Output of a DFT surrogate for real and hypothetical materials (not calculations)

Calculations on melt-quenched amorphous gallium-germanium-selenium-sulfur (32 at.% Ga, 21 at.% Ge, 19 at.% Se and 28 at.% S) with ML-r2SCAN+D3 (remark: a learned potential made the glass) yield a formation energy of -0.40 eV/atom. Calculations on Rb4CuGe2O7 (P2/c) with ML-r2SCAN and HSE06 yield a static permittivity of 7.4. Calculations on Ag2BiAlO4 (Pmn21) with ML-DFT (r2SCAN) yield a hole mass of 2.04 m_e. Calculations on the (010) surface of La3Ag2Mg3 (Cmcm) with ML-RPBE yield an adsorption energy of O by RPBE of -2.78 eV.